Calculated results with some random noise added

- polar orthorhombic HfO2, C on O's site next to Y on Hf's site: approximate HSE06 charge transition level (+1/0) below the conduction band minimum 2.85 eV
- α-quartz SiO2 [P3221], Ga on Si's site: approximate HSE06 (0/-1) level measured from the valence band maximum 1.2 eV
- Hf0.5Zr0.5O2 in hafnia's polar orthorhombic form, with Hf and Zr in alternate (001) planes, first-neighbour pair formed by a single Hf vacancy and a vacancy left by a missing O atom: approximate HSE06 (remark: the host may rearrange around v_Hf–v_O(0); v_Hf can rearrange into a lower defect) fixed-charge binding energy for v_Hf(-2) + v_O(+2) → v_Hf–v_O(0) 1.93 eV
- 4H-SiC [P63mc], Mg on Si's site next to a vacancy of Si: approximate HSE06 (remark: Mg_Si–v_Si(+2) can rearrange into a lower defect; Mg_Si–v_Si can rearrange into a lower defect; at or just beyond a band edge in HSE06) +2/+1 thermodynamic level (from VBM) 0.05 eV
- ZrSiO4 [I41/amd], Ga on interstitial sites [+3], zircon-type: approximate r2SCAN migration barrier (along [0 0 1]) 0.82 eV
- wurtzite AlN, 1NN complex of substitutional Mg on the Al site with a single Al vacancy: approximate HSE06 (remark: Mg_Al–v_Al can rearrange into a lower defect) E(-2/-3) − E_VBM 2.78 eV
- GeO2 [P42/mnm], interstitial Br atoms, q = +1, rutile: approximate HSE06 activation energy for migration (along [0 0 1]) 0.83 eV
- alpha-Al2O3 [R-3c], first-neighbour pair formed by the Zn-on-Al substitution and Y occupying one Al site: approximate HSE06 binding energy (Fermi level at the conduction band's bottom) -0.12 eV
- cubic BN, N vacancy: approximate HSE06 (remark: v_N can rearrange into a lower defect) +3/+2 transition level relative to the CBM (downward) 5.67 eV
- wurtzite GaN, Li replacing a Ga atom beside substitutional F on the N sublattice: approximate HSE06 binding energy (positive if they attract) (F_N(+2) + Li_Ga(-1) → F_N–Li_Ga(+1)) 1.61 eV
- diamond, complex of P on the C sublattice and substitutional S on the C site at nearest-neighbour separation: approximate HSE06 (remark: P_C–S_C(+3) may not be converged) charge transition level (+3/+2) below the conduction band minimum 4.14 eV
- zinc-blende ZnS, 0 state of He in interstitial configuration: approximate r2SCAN kinetic barrier to long-range diffusion (in all three dimensions) 0.63 eV